Machine-learning estimates, not calculations

[ML-predicted r2SCAN+rVV10] cubic LuIr2(111) deposited on trigonal CaI2(0001) (remark: this method failed a lab check: work of separation): work of interfacial separation = 0.49 J m-2
[ML-predicted r2SCAN+rVV10] hexagonal ZrTe(10-11) deposited on monoclinic AsS2(100) (remark: this method failed a lab check: work of separation): work of interfacial separation = 2.34 J m-2
[ML-predicted r2SCAN+rVV10] Sc(0001) on PtCoO2(11−20) (delafossite structure) (remark: this method has passed no lab check, and failed one on pairs that react): work of separation (WoS) = 5.06 J m-2
[ML-predicted r2SCAN+rVV10] tetragonal SrGa4(103) deposited on tetragonal RbN3(112) (remark: this method failed a lab check: work of separation): work of interfacial separation = 0.44 J m-2
[ML-predicted r2SCAN+rVV10] Pbam Ru5Si3(010) on P6222 CrSi2(10-10) (remark: this method failed a lab check: work of separation): work of interfacial separation = 4.94 J m-2
[ML-predicted r2SCAN+rVV10] Fd-3m TiW(110) [bcc (110)] on Pm-3m Sc3InN(110): work of interfacial separation = 2.63 J m-2
[ML-predicted r2SCAN+rVV10] orthorhombic IrGe(101) deposited on rhombohedral KNdTe2(10-11) (remark: this method failed a lab check: work of separation): work of interfacial separation = 1 J m-2
[ML-predicted r2SCAN+rVV10] R-3m PdCoO2(0001) on Pm-3m ScAl3(100): work of interfacial separation = 5.5 J m-2
[ML-predicted r2SCAN+rVV10] I41/amd WB(001) on Pm-3m Mg3NF3(100) (remark: this method failed a lab check: work of separation): work of interfacial separation = 1.13 J m-2
[ML-predicted r2SCAN+rVV10] cubic Cr3Si(111) deposited on cubic YbIn(111): work of interfacial separation = 2.94 J m-2
[ML-predicted r2SCAN+rVV10] orthorhombic ScGe(001) deposited on hexagonal Zr2InN(0001): work of interfacial separation = 2.82 J m-2
[ML-predicted r2SCAN+rVV10] P4/nmm Bi2OS2(001) on P4/nmm SrTiN2(001): work of interfacial separation = 0.87 J m-2
[ML-predicted r2SCAN+rVV10] monoclinic ZrTe3(001) deposited on cubic ScAl3(100): work of interfacial separation = 1.1 J m-2
[ML-predicted r2SCAN+rVV10] cubic Na3OCl(100) deposited on orthorhombic Ba5Sb4(201): work of interfacial separation = 0.99 J m-2
[ML-predicted r2SCAN+rVV10] P63/mmc Dy(0001) on P3121 IrGe4(10-11): work of interfacial separation = 3.08 J m-2
[ML-predicted r2SCAN+rVV10] hexagonal Mo2GaC(10-10) deposited on hexagonal Ti2AlN(10-10): work of interfacial separation = 4.15 J m-2